# Approximate values from a learned model for materials that may not exist (not first-principles results)

crystal & symmetry & theory & atomic volume [Å3/atom] \\
\hline
monoclinic Ti$_5$TaB$_5$C$_2$N & Pm, no. 6 & ML-DFT (r2SCAN) & 9.6 \\